Estimated by a model fitted to DFT

When a CoSn2(110) [I4/mcm]/ZrNi3(10-10) [P63/mmc] junction is calculated with surrogate r2SCAN+rVV10, the work of separation is 3.3 J/m².
We ran surrogate r2SCAN+rVV10 on Fm-3m AgBr(100) on Pa-3 PtP2(100) and found that its work of separation is 1.1 J/m².
We ran surrogate r2SCAN+rVV10 on a Hf2Si(001) [I4/mcm]/PbTe(100) [Fm-3m] junction (remark: this method failed a lab check: work of separation) and found that its work of separation is 2.4 J/m².
When a Gd2BiO2(001) [I4/mmm]/AgScSe2(0001) [P-3m1] junction is calculated with surrogate r2SCAN+rVV10 (remark: this method failed a lab check: work of separation), the work of separation is 1.9 J/m².
When a TiIr3(100) [Pm-3m]/CaO(100) [Fm-3m] junction is calculated with surrogate r2SCAN+rVV10 (remark: this method failed a lab check: work of separation), the work of separation is 1.1 J/m².
When Fm-3m Al(110) on Pm-3m Pd3Sn(111) is calculated with surrogate r2SCAN+rVV10, the work of separation is 2.8 J/m².
We ran surrogate r2SCAN+rVV10 on an InS(100) [Pnnm]/MgAl2O4(100) [Fd-3m] junction and found that its work of separation is 1.1 J/m².
We ran surrogate r2SCAN+rVV10 on a Mo2C(111) [Pbcn]/LiPb(10-11) [R-3m] junction and found that its work of separation is 2.4 J/m².
When a NaHoS2(0001) [R-3m]/GaAs(111)B [F-43m] junction is calculated with surrogate r2SCAN+rVV10, the work of separation is 0.8 J/m².
We ran surrogate r2SCAN+rVV10 on an Ir3Si4(100) [Pnma]/Ir(111) [Fm-3m] junction and found that its work of separation is 4.2 J/m².
When a Re(0001) coating on Ti2N(111) is calculated with surrogate r2SCAN+rVV10 (remark: this method has passed no lab check, and failed one on pairs that react), the work of separation is 3.9 J/m².
We ran surrogate r2SCAN+rVV10 on a Rh(111) coating on LiCl(110) (remark: this method failed a lab check: a work of adhesion's change between two substrates) and found that its work of separation is 0.7 J/m².